crystal  space group  theory  result
CuPdIrO6  P-31c, trigonal  ML-r2SCAN+U  formation enthalpy -0.62 eV atom⁻¹
Mo3B  Pnma, orthorhombic  ML-DFT (r2SCAN)  ρ(300 K) 65 μΩ-cm